Predictions of a model fitted to DFT for known or invented materials:

1. amorphous HfSiYOx (Hf:Si:Y = 88:7:5): ML-r2SCAN+rVV10 (remark: a learned potential made the glass) density 8.84 g/cm³
2. amorphous AlBSiOx (Al:B:Si = 71:15:14): ML-r2SCAN+rVV10 (remark: a learned potential made the glass) density 2.87 g/cm³
3. amorphous PbZrSrSiOx (Pb:Zr:Sr:Si = 77:9:7:7): ML-r2SCAN+rVV10 (remark: a learned potential made the glass) density 7.40 g/cm³
4. amorphous ZnSnAlInOx (Zn:Sn:Al:In = 30:29:24:17): ML-r2SCAN+rVV10 (remark: a learned potential made the glass) density 5.69 g/cm³
5. amorphous Zr-La-O-N (cation ratio Zr:La = 71:29, N/(N+O) = 0.25): ML-r2SCAN+rVV10 (remark: a learned potential made the glass) density 5.73 g/cm³
6. amorphous HfZrBaOx (Hf:Zr:Ba = 54:33:13): ML-r2SCAN+rVV10 (remark: a learned potential made the glass) density 7.44 g/cm³
7. amorphous tin silicon oxide (Si/(Sn+Si) = 0.33): ML-r2SCAN+rVV10 (remark: a learned potential made the glass) density 5.04 g/cm³
8. amorphous Si47Al25Ta28: ML-r²SCAN (remark: a learned potential made the glass) density 7.60 g/cm³